Machine-learning estimates, not calculations

Crystal	Method	Remark	Result
Fm-3m La(100) on P-6m2 WN(10-12)	ML-r2SCAN+rVV10	-	work of interfacial separation 3.4 J m⁻²
Fm-3m InTe(111) on Pm-3m MgPd(111)	ML-r2SCAN+rVV10	-	work of interfacial separation 2.3 J m⁻²
Ce (111)/MoSi-terminated Mo3Si (001) interface	ML-r2SCAN+rVV10	this method has passed no lab check, and failed one on pairs that react	work of separation (WoS) 3.2 J m⁻²
ThCu2P2 (10-11)/Bi2O3 (10-1) interface	ML-r2SCAN+rVV10	-	work of interfacial separation 0.8 J m⁻²